Estimates, from a fitted model

ML-estimated energy gap [eV]:
Ag6C4S18W3: 2.1
Al₀.₅₃In₀.₄₇P: 2.3
PtV₂S₆: 0.48
orthorhombic Y₁.₄Sc₀.₆Se₃ (Cmcm, no. 63): 1.4
ScCaO3: 3.3
cubic ZnS₀.₄₉Te₀.₅₁ (F-43m, no. 216): 2.5
Ba₀.₉₅Si₀.₀₅S: 3.4
Co₀.₉₇Ni₀.₀₃Cr₂O₄: 2.8
MnMg₃Hf₄O₁₂: 4.2
SrSnHgSe₄: 2.1
Sn₀.₅Pd₀.₅I₂: 1.6
RbSc(SO3)2: 5.5
KBa₂ScO₄: 4.4
Sr₁.₉₉Ca₀.₀₁NiWO₆: 3.2
BaC₇N₁₀Sc: 4.4
MoS₁.₃₄Se₀.₆₆: 1.8
InWClO₄: 4.0
K₃Zr₂AsS₁₁: 2.3
LiI·2H₂O: 4.9
Ba2GdInO5: 3.8
CeNe₃Ni: 3.5
LiLuSe₂: 2.9
Li₂BeGeTe₄: 1.2
Nd₃AgSiSe₁.₈₂S₅.₁₈: 2.4
cubic Er₂ZnS₄ (Fd-3m, no. 227): 2.5
ZnSb₀.₈As₀.₂: 0.59
RbNi2B3O7: 3.6
La₂SnS₅: 1.5
Ti7N4O8: 1.9
NaCd(BO₂)₃: 4.0
P-1 Mg2V1.6P0.4O7: 3.2
GdHoO₃: 5.8